Learned estimates of DFT results (not calculations):

Zr2Pd on top of Si(111) was studied in ML-r2SCAN with HSE06 band edges (remark: this method failed a lab check), where its n-type SBH equals 0.30 eV.
Within ML-r2SCAN with HSE06 band edges, NbO on top of ZnO(0001) (remark: this method failed a lab check) is found to have an n-type SBH of -0.54 eV.
Ni2B on top of Si(001), with segregated Au was studied in ML-r2SCAN with HSE06 band edges (remark: this method failed a lab check), where its n-type SBH equals 0.62 eV.
HfIr3 on top of 4H-SiC(0001) was studied in ML-r2SCAN with HSE06 band edges (remark: this method failed a lab check), where its n-type SBH equals 1.42 eV.
MgEr on top of AlSb(110) was studied in ML-r2SCAN with HSE06 band edges (remark: this method failed a lab check; 4f levels left out), where its n-type SBH equals 0.74 eV.
Within ML-r2SCAN with HSE06 band edges, Zr2Si on top of β-Ga2O3(100) (remark: this method failed a lab check) is found to have an n-type SBH of 0.12 eV.
ScRe2 on top of Si(110) was studied in ML-r2SCAN with HSE06 band edges (remark: this method failed a lab check), where its n-type SBH equals 0.34 eV.
Ti2Ga3 on top of AlN(0001) was studied in ML-r2SCAN with HSE06 band edges (remark: this method failed a lab check), where its n-type SBH equals 2.59 eV.